Estimates, from a fitted model

Columns: ML-estimated elastic stiffness c_11 [gigapascals]; ML-estimated shear modulus G [GPa]
CaIF 66 15.1
SnCe 100 30.5
Cr5Si 333 131
Sb2Be 92 35.8
Al0.4Sc0.6N 378 140
Nb0.25Zr0.75C0.94 496 185
Rb0.12Li1.88O 153 51
ZrC2 380 115
TaCsO3 (Pm-3m) 318 102
MgZr 98 31.6
Zn2Si 135 51
AlIn4As5 89 30.9
ZnK2Br6 20.1 5.6
Mo3Sb5.82Te1.18 178 61
Nb0.8977H0.0183B2 601 219
Rh1.22Se0.1Te1.9 153 40.3